Pb5Cd3S8 [R-3m] was studied in ML-r2SCAN+rVV10 shifted to the HSE06 gap, where its double refraction at long wavelengths equals 0.015.
Rb2BiYTe4 [P2/m] was studied in ML-r2SCAN shifted to the HSE06 gap with spin–orbit coupling, where its double refraction at long wavelengths equals 0.4.
BiRhO₃ [R3̄, No. 148] was studied in ML-r2SCAN shifted to the HSE06 gap, where its double refraction at long wavelengths equals 0.11.
RbUF₆ [R3̄, No. 148] was studied in ML-r2SCAN+U shifted to the HSE06 gap, where its double refraction at long wavelengths equals 0.024.
C14H8As2 [C2/c] was studied in ML-r2SCAN+rVV10 shifted to the HSE06 gap, where its double refraction at long wavelengths equals 0.3.
Within ML-r2SCAN shifted to the HSE06 gap, Na₃La₂TlP₆O₂₁ [P1̄, No. 2] is found to have a double refraction at long wavelengths of 0.04.
Ca₃Ru(CN)₃ [P6₃/m, No. 176] was studied in ML-r2SCAN shifted to the HSE06 gap, where its double refraction at long wavelengths equals 0.5.
Ba₇Mn(LuO₃)₆ [R3̄, No. 148] was studied in ML-r2SCAN+U shifted to the HSE06 gap, where its double refraction at long wavelengths equals 0.020.
Within ML-r2SCAN+rVV10 shifted to the HSE06 gap, Ag2WO4 [I-42m] is found to have a double refraction at long wavelengths of 0.027.
Within ML-r2SCAN+U shifted to the HSE06 gap, Gd₈MgTi₃Mo₈Se₂₂O₆ [Pbam, No. 55] is found to have a double refraction at long wavelengths of 0.21.
Within ML-r2SCAN+rVV10 shifted to the HSE06 gap, AlSn₄Se₆ [P1, No. 1] is found to have a double refraction at long wavelengths of 0.4.
Ba6TiFe4Ag4S4O12 [C2] was studied in ML-r2SCAN shifted to the HSE06 gap, where its double refraction at long wavelengths equals 0.08.